Estimates, from a fitted model

# ML-estimated fundamental gap [eV]; ML-estimated atomic volume Ω [Å³]; ML-estimated bulk modulus K [GPa]; ML-estimated Debye temperature [kelvin]
PbAsO2I is 2.69 21 40.0 180
InCl2.4H0.6 (P63/m) is 3.79 25 12.9 150
Mo0.7W0.3N2 is 1.53 11.3 202 480
LiMgP0.58V0.42O4 is 3.58 10.4 93 630
Mo2CoSe5 is 0.62 19.3 56 240
tellurium disulfide (TeS2) is 1.82 26 16.3 180
SGe1.9Si0.1 is 1.42 22 32.5 260
MnEuSiSe4 is 2.21 26 39.7 210
osmium tetrabromide (OsBr4) is 1.22 29 13.0 120
CdNaAsSe3 is 1.99 26 25.7 170
HgAgSeS3 is 1.82 23 29.8 170
Ga1.22P0.78O0.03 is 1.48 20 75 360
Rb1.95K0.05Co2Se3O12 is 3.43 15.4 35.6 290
Ba4Sb3Se0.4S7.6Cl is 2.00 29 32.1 210
CaCuSe2 is 0.95 22 53 220
GaZnAlO4 is 5.49 10.0 197 640